Calculated results with some random noise added

According to approximate HSE06, the V_{O}-N_{O} associate in monoclinic hafnium dioxide [P2₁/c] (remark: the host may rearrange around N_O–v_O(+7); N_O–v_O(+7) may not be converged; N_O–v_O(+6) may not be converged) has a (7+/6+) level relative to the valence band maximum of 0.05 eV.
According to approximate HSE06, the Hᵢ-V_{Si} associate in low quartz (silicon(IV) oxide) (remark: v_Si–H_i(-1) may not be converged) has a (-/2-) level relative to the valence band maximum of 4.56 eV.
At the approximate HSE06 level, the V_{Ge}-V_{Ge} associate in zincblende SiGe [F-43m] (alloy in an ordered configuration) (remark: v_Ge–v_Ge(-1) can rearrange into a lower defect; v_Ge–v_Ge(-2) can rearrange into a lower defect; a lower state of v_Ge–v_Ge(-2) may be missing) shows a (-/2-) level relative to the valence band maximum of 0.68 eV.
At the approximate HSE06 level, the N_{O}-Hf_{Al} associate in α-aluminium oxide shows a (+/0) level relative to the valence band maximum of 1.54 eV.
According to approximate HSE06, V_{In} in bixbyite indium sesquioxide [Ia-3] (remark: v_In(+2) can rearrange into a lower defect; the host may rearrange around v_In(+2); the host may rearrange around v_In(+1)) has a (2+/+) level relative to the valence band maximum of 0.52 eV.
At the approximate HSE06 level, C_{O} in monoclinic hafnium zirconate (HfZrO₄) [Pc] (alloy in an ordered configuration) (remark: the host may rearrange around C_O(+4)) shows a (4+/3+) level relative to the valence band maximum of 2.24 eV.
At the approximate HSE06 level, the V_{La}-Zr_{La} associate in A-type lanthanum(III) oxide (remark: the host may rearrange around Zr_La–v_La(+1); the host may rearrange around Zr_La–v_La(0)) shows a (+/0) level relative to the valence band maximum of 0.8 eV.
At the approximate HSE06 level, Zn on Ga's site next to a vacancy of Ga in zinc-blende GaSb [F-43m] shows a (3-/4-) level relative to the valence band maximum of 0.63 eV.
At the approximate HSE06 level, the F_{N}-F_{N} associate in wurtzite gallium mononitride shows a (2+/0) level relative to the valence band maximum of 2.4 eV.
At the approximate HSE06 level, the Hᵢ-Pd_{Si} associate in diamond cubic elemental silicon shows a (0/-) level relative to the valence band maximum of 0.8 eV.
At the approximate HSE06 level, P on In's site next to Se on P's site in zinc-blende InP [F-43m] shows a (2+/+) level relative to the valence band maximum of -0.18 eV.
At the approximate HSE06 level, Mg on B's site next to a vacancy of N in h-BN [P63/mmc] shows a (+/0) level relative to the valence band maximum of 1.35 eV.
At the approximate HSE06 level, the Y_{Zr}-Al_{Zr} associate in monoclinic zirconium oxide [P2₁/c] (remark: the host may rearrange around Al_Zr–Y_Zr(0)) shows a (0/2-) level relative to the valence band maximum of 1.54 eV.
At the approximate HSE06 level, the N_{O}-Li_{Ga} associate in beta-gallia [C2/m] shows a (3+/2+) level relative to the valence band maximum of 2.42 eV.
According to approximate HSE06, the N_{O}-In_{Sn} associate in rutile tin(IV) oxide (remark: In_Sn–N_O(+4) may not be converged) has a (4+/3+) level relative to the valence band maximum of 1.13 eV.
According to approximate HSE06, Ti_{W} in 2H-tungsten(IV) selenide has a (0/-) level relative to the valence band maximum of 0.55 eV.